Learned estimates of DFT results for real and hypothetical materials.

ML-HSE predicts that monoclinic ordered Te0.5Se0.25S1.25Mo [P21] has a predicted band-gap energy of 0.88 eV.
ML-HSE predicts that HfGeBr3I3 [R3] has a predicted band-gap energy of 3.07 eV.
ML-HSE gives monoclinic Sr2CoMoO6 [P21/c] a predicted band-gap energy of 2.62 eV.
ML-HSE predicts that Ba2BiNbO6 [R-3] has a predicted band-gap energy of 3.10 eV.
ML-G0W0 with spin-orbit coupling predicts that trigonal HgBe2SeS2 [P3m1] has a predicted band-gap energy of 2.29 eV.
ML-HSE06+D3 predicts that tetragonal AgAlTe2 [I-42d] has a predicted band-gap energy of 2.15 eV.
ML-HSE predicts that monoclinic RbBa3Ti5SbO16 [P21/m] has a predicted band-gap energy of 4.13 eV.
ML-HSE gives triclinic ordered MnInTe1.5Se0.5 [P1] a predicted band-gap energy of 1.44 eV.
ML-HSE gives hexagonal MnAl2P2S [P63mc] a predicted band-gap energy of 2.48 eV.
ML-HSE predicts that orthorhombic Tl3US4 [Cmmm] has a predicted band-gap energy of 1.26 eV.
ML-HSE gives monoclinic K2MgFeCl7 [P21] a predicted band-gap energy of 3.22 eV.
ML-HSE gives orthorhombic Cs2Ag3GaTe4 [Ibam] a predicted band-gap energy of 1.70 eV.
ML-HSE predicts that monoclinic NaVB2O6 [P21] has a predicted band-gap energy of 4.28 eV.
ML-HSE gives rhombohedral GdCu3O3 [R-3c] a predicted band-gap energy of 2.82 eV.
ML-HSE predicts that tetragonal H7Ir15RuPt7O45 [P4/mmm] has a predicted band-gap energy of 0.21 eV.
ML-HSE predicts that monoclinic NaPa3O8 [P21/c] has a predicted band-gap energy of 4.57 eV.
ML-evGW0 predicts that monoclinic Ag2HfSiO5 [C2] has a predicted band-gap energy of 3.57 eV.
ML-HSE predicts that TlGe3BiTe5 [R3m] has a predicted band-gap energy of 0.80 eV.
ML-HSE gives K6Na2SnSb3P [Fd-3m] a predicted band-gap energy of 1.09 eV.
ML-HSE gives orthorhombic Na2CdH4 [Pbam] a predicted band-gap energy of 3.66 eV.
ML-GW (G₀W₀@r²SCAN) gives monoclinic Ta2CrO6 [C2/m] a predicted band-gap energy of 2.23 eV.
ML-HSE gives monoclinic Li2Cr2TiS6 [C2/m] a predicted band-gap energy of 1.70 eV.
ML-HSE gives CsCdAuTe2 [Cmme] a predicted band-gap energy of 2.41 eV.
ML-HSE gives orthorhombic LiInBr4 [Pnma] a predicted band-gap energy of 4.01 eV.